formula	functional	remark	unrelaxed interfacial separation energy per unit area [J m⁻²]
CaIr deposited on amorphous HfO₂	ML-r²SCAN	a learned potential made the glass	2.72
crystalline RhW deposited on amorphous HfO₂	ML-r²SCAN	a learned potential made the glass	2.60
Ba₃Au deposited on amorphous Al₂O₃, interfacial oxygen 2 nm⁻²	ML-r²SCAN	a learned potential made the glass	2.25
SbZr on amorphous ZrO2 with 2 O/nm² between them	ML-r²SCAN	a learned potential made the glass	3.04
Re₃Si deposited on amorphous Al₂O₃	ML-r²SCAN	a learned potential made the glass	1.38
Tc₃La deposited on amorphous HfO₂	ML-r²SCAN	a learned potential made the glass	2.79
Hf₃Al deposited on amorphous ZrO₂	ML-r²SCAN	a learned potential made the glass	4.01
Ti₃Hf deposited on amorphous SiO₂	ML-r²SCAN	a learned potential made the glass	3.49